Output of a DFT surrogate for known or invented materials (not simulated directly).

We ran ML-r2SCAN+rVV10 with HSE06 band edges on a trigonal TiS2(0001)/cubic ZrO2(111) heterostructure and found that its Ev(TiS2) - Ev(ZrO2) is 1.3 eV.
When amorphous Si75Y25 oxide is calculated with an ML model of a learned potential, the density is 2.9 g/cm^3.
We ran ML-DFT (r2SCAN) on Y6WO12 in I4/mmm and found that its shear elastic modulus is 78 GPa.
We ran ML-r2SCAN+rVV10 on amorphous Sb20Ge10S70 (remark: a learned potential made the glass) and found that its formation energy E_f is -0.2 eV/atom.